Estimated by a model fitted to DFT

* tetragonal WSi$_2$(101)/NiAs-type RhTe(10$\bar{1}$0): ML-r2SCAN+rVV10 work of separation W$_{sep}$ 1.96 J m-2
* Ir(001) bonded to W$_2$C(111): ML-r2SCAN+rVV10 (remark: this method has passed no lab check, and failed one on pairs that react) work of separation W$_{sep}$ 4.82 J m-2
* Fm-3m Na2Te(110) on R-3c Al2O3(01-12): ML-r2SCAN+rVV10 work of separation W$_{sep}$ 0.51 J m-2
* cubic Co$_2$MnSi(211)/monoclinic Ta$_6$S(001): ML-r2SCAN+rVV10 work of separation W$_{sep}$ 4.51 J m-2
* trigonal Sc$_2$C(10$\bar{1}$0)/trigonal Co$_2$AlSi$_2$(0001): ML-r2SCAN+rVV10 work of separation W$_{sep}$ 2.98 J m-2
* tetragonal TiSb$_2$(110)/hexagonal Ti(10$\bar{1}$0): ML-r2SCAN+rVV10 work of separation W$_{sep}$ 3.23 J m-2
* Cu$_3$Au(111) bonded to ZnF$_2$(110): ML-r2SCAN+rVV10 (remark: this method failed a lab check: a work of adhesion's change between two substrates) work of separation W$_{sep}$ 0.68 J m-2
* P-3m1 Co2AlSi2(01-11) on Im-3m Fe(100): ML-r2SCAN+rVV10 work of separation W$_{sep}$ 3.81 J m-2
* hexagonal Re(10$\bar{1}$0)/tetragonal PbTiO$_3$(210): ML-r2SCAN+rVV10 (remark: this method failed a lab check: work of separation) work of separation W$_{sep}$ 2.27 J m-2
* Tl(0001) bonded to VC(110): ML-r2SCAN+rVV10 (remark: this method has passed no lab check, and failed one on pairs that react) work of separation W$_{sep}$ 1.83 J m-2
* Pm-3m Pd3Sn(110) on P21/c MoO2(010): ML-r2SCAN+rVV10 work of separation W$_{sep}$ 1.27 J m-2
* tetragonal Si$_3$Ge(112) [diamond structure (110)]/orthorhombic perovskite NaMgF$_3$(001): ML-r2SCAN+rVV10 work of separation W$_{sep}$ 0.9 J m-2